Estimated by a model fitted to DFT

ML-DFT-HSE06 predicts that the Lu_Ga–C_O complex in β-gallium oxide (C2/m) (remark: shallow levels aren't counted) has an E_CBM - E(3+/2+) of 1.92 eV.
ML-predicted DFT-HSE06 gives the H_i–K_Al complex in w-aluminum nitride (remark: shallow levels aren't counted) an E_CBM - E(+/0) of 4.47 eV.
ML-DFT-HSE06 gives the V_La–Mo_La complex in hexagonal lanthanum oxide (P-3m1) (remark: shallow levels aren't counted) an E_CBM - E(4−/5−) of 0.14 eV.
ML-predicted DFT-HSE06 gives the V_P–Ag_Ga complex in zinc blende gallium phosphide (remark: shallow levels aren't counted) an E_CBM - E(2−/3−) of 0.28 eV.
estimated DFT-HSE06 gives Te on O's site next to interstitial Ni in MgO (Fm-3m) (remark: shallow levels aren't counted) an E_CBM - E(2+/+) of 4.12 eV.
estimated DFT-HSE06 gives the F_i–Hf_Mo complex in 2H-molybdenum disulfide (remark: shallow levels aren't counted) an E_CBM - E(2−/3−) of 0.33 eV.
estimated DFT-HSE06 predicts that the H_i–In_C complex in carbon (Fd-3m) (remark: shallow levels aren't counted) has an E_CBM - E(0/−) of 0.72 eV.
ML-DFT-HSE06 gives La on Ge's site next to a vacancy of Ge in rutile GeO2 (P42/mnm) (remark: shallow levels aren't counted) an E_CBM - E(4−/5−) of 0.8 eV.
ML-predicted DFT-HSE06 predicts that the Li_In–Cu_In complex in bixbyite indium oxide (Ia-3) (remark: shallow levels aren't counted) has an E_CBM - E(0/−) of 1.39 eV.